Estimates, from a fitted model

# ML-estimated thermal conductivity [W/(m K)]; ML-estimated atomic volume [Å^3]
HfFeSb 10, 18.41
KNiSb 14, 27.6
AgLaSe₂ 0.9, 25.7
Co0.96Zn0.04Fe2O4 7.6, 10.50
Rb₃Sb₀.₉P₀.₁ 0.59, 46.1
I4₁/amd DyVTe₄ 2.1, 28.9
Zn₁₁FeGeIr₂Rh₂ 12, 14.31
Cu3NbS3.62Se0.38 3.0, 20.4
Sr3Ru2S7 1.4, 22.3
K₀.₀₀₉InCu₀.₆₈Ag₀.₂₉₁Te₂ 1.6, 30.6
CdSiTe3 0.74, 30.6
Ti₁.₀₀₇S₁.₇O₀.₃ 2.7, 18.24
Y2P3Bi3O15 1.9, 13.26
Gd6TeO12 2.3, 14.01
P21/c AgAs2 2.5, 21.0
Nb₀.₄₈Ti₀.₅₂Se₂ 2.5, 21.5
CdGa2Cu2GeS7 1.5, 20.5
CaHo₆HfO₁₂ 2.1, 13.93
K₄Dy₃InSe₂S₆ 1.5, 26.5
AgAlSeO 1.1, 17.08
P6̄2m HfAlP 12, 16.94
Cs₂TeSe₃ 0.46, 39.4
RbAs₂Pd₂ 15, 23.5
K₈Be₅As₆ 3.3, 26.4